the a-SiO2/a-HfO2 interface with Ba–Th oxide interlayer (cation ratio 50:50) was studied in ML-r2SCAN (remark: a learned potential made the glass; this method failed a lab check; the HfO2 is largely crystalline), where its ΔVth equals -0.938 V.

amorphous SiO2/HfO2 with an oxide layer of 75% Ca and 25% Mo was studied in ML-r2SCAN (remark: a learned potential made the glass; this method failed a lab check; the HfO2 is largely crystalline), where its ΔVth equals -0.673 V.

Within ML-r2SCAN, amorphous SiO2/HfO2 with an oxide layer of 75% P and 25% Ba (remark: a learned potential made the glass; this method failed a lab check; the HfO2 is largely crystalline) is found to have a ΔVth of -0.749 V.

the a-SiO2/a-HfO2 interface with Dy–Nd oxide interlayer (cation ratio 75:25) was studied in ML-r2SCAN (remark: a learned potential made the glass; this method failed a lab check; the HfO2 is largely crystalline), where its ΔVth equals -0.440 V.

the a-SiO2/a-HfO2 interface with Al–Ga oxide interlayer (cation ratio 75:25) was studied in ML-r2SCAN (remark: a learned potential made the glass; this method failed a lab check; the HfO2 is largely crystalline), where its ΔVth equals 0.195 V.

Within ML-r2SCAN, the a-SiO2/a-HfO2 interface with Mg–Be oxide interlayer (cation ratio 75:25) (remark: a learned potential made the glass; this method failed a lab check; the HfO2 is largely crystalline) is found to have a ΔVth of -0.259 V.

Within ML-r2SCAN, the a-SiO2/a-HfO2 interface with Hg–Li oxide interlayer (cation ratio 50:50) (remark: a learned potential made the glass; this method failed a lab check; the HfO2 is largely crystalline) is found to have a ΔVth of -0.969 V.

Within ML-r2SCAN, the a-SiO2/a-HfO2 interface with Ta–Te oxide interlayer (cation ratio 75:25) (remark: a learned potential made the glass; this method failed a lab check; the HfO2 is largely crystalline) is found to have a ΔVth of -0.527 V.

the a-SiO2/a-HfO2 interface with C–Tc oxide interlayer (cation ratio 50:50) was studied in ML-r2SCAN (remark: a learned potential made the glass; this method failed a lab check; the HfO2 is largely crystalline), where its ΔVth equals -0.365 V.

the a-SiO2/a-HfO2 interface with Li–Eu oxide interlayer (cation ratio 50:50) was studied in ML-r2SCAN (remark: a learned potential made the glass; this method failed a lab check; the HfO2 is largely crystalline), where its ΔVth equals -0.682 V.

the a-SiO2/a-HfO2 interface with Sc–Yb oxide interlayer (cation ratio 50:50) was studied in ML-r2SCAN (remark: a learned potential made the glass; this method failed a lab check; the HfO2 is largely crystalline), where its ΔVth equals -0.179 V.

Within ML-r2SCAN, an amorphous SiO2/HfO2 stack with an oxide layer whose cations are 50% promethium and 50% tungsten at a combined areal density of 10.9×10¹⁴ cm⁻² (remark: a learned potential made the glass; this method failed a lab check; the HfO2 is largely crystalline) is found to have a ΔVth of -0.333 V.

Within ML-r2SCAN, the a-SiO2/a-HfO2 interface with Tl–Zr oxide interlayer (cation ratio 75:25) (remark: a learned potential made the glass; this method failed a lab check; the HfO2 is largely crystalline) is found to have a ΔVth of -0.977 V.

amorphous SiO2/HfO2 with an oxide layer of 75% P and 25% Nd was studied in ML-r2SCAN (remark: a learned potential made the glass; this method failed a lab check; the HfO2 is largely crystalline), where its ΔVth equals -0.495 V.

Within ML-r2SCAN, the a-SiO2/a-HfO2 interface with Ta–Sr oxide interlayer (cation ratio 75:25) (remark: a learned potential made the glass; this method failed a lab check; the HfO2 is largely crystalline) is found to have a ΔVth of -0.440 V.

Within ML-r2SCAN, the a-SiO2/a-HfO2 interface with Gd–Sc oxide interlayer (cation ratio 75:25) (remark: a learned potential made the glass; this method failed a lab check; the HfO2 is largely crystalline) is found to have a ΔVth of -0.380 V.